1. CaB₂C₁₆ (space group C2/m, no. 12), neutral vacancy on the C sublattice (V_C), μ_C at the C-rich limit: ML-DFT-r2SCAN formation energy E_f 4.54 eV
2. Mo₂SiSeTe₂ (space group Imm2, no. 44), neutral vacancy on the Mo sublattice (V_Mo), μ_Mo at the Mo-rich limit: ML-r²SCAN+rVV10 formation energy E_f 2.53 eV
3. Mg3Mn2N4 (space group I4/mmm), neutral N vacancy, N-rich: ML-DFT-r2SCAN formation energy E_f 0.83 eV
4. Ba₃Al₂Ge₂ (space group Immm, no. 71), neutral vacancy on the Al sublattice (V_Al), μ_Al at the Al-rich limit: ML-DFT-r2SCAN formation energy E_f 1.47 eV
5. Sr₃LaO₄ (space group Pm3̄m, no. 221), neutral vacancy on the O sublattice (V_O), μ_O at the O-rich limit: ML-DFT-PBEsol formation energy E_f 6.80 eV
6. Bi₂YAl (space group Fm3̄m, no. 225), neutral vacancy on the Bi sublattice (V_Bi), μ_Bi at the Bi-rich limit: ML-DFT-r2SCAN formation energy E_f 0.87 eV
7. Na2Cr2O7 (space group P-1), neutral Cr vacancy, Cr-rich: ML-DFT-r2SCAN formation energy E_f 9.23 eV
8. K₆ZnO₄ (space group P6₃mc, no. 186), neutral vacancy on the O sublattice (V_O), μ_O at the O-rich limit: ML-DFT-r2SCAN formation energy E_f 4.49 eV
9. neodymium digermanate (Nd₂Ge₂O₇) (space group Fd3̄m, no. 227), neutral vacancy on the O sublattice (V_O), μ_O at the O-rich limit: ML-DFT-r2SCAN formation energy E_f 5.27 eV
10. HfNiP (space group Pnma, no. 62), neutral vacancy on the Ni sublattice (V_Ni), μ_Ni at the Ni-rich limit: ML-DFT-r2SCAN formation energy E_f 0.94 eV
11. Li13Zn11Rh12 (space group P1), neutral Rh vacancy, Rh-rich: ML-DFT-r2SCAN formation energy E_f 0.51 eV
12. Ca₂RhVO₆ (space group C2/c, no. 15), neutral vacancy on the O sublattice (v_O), μ_O at the O-rich limit: ML-r²SCAN+U formation energy E_f 2.90 eV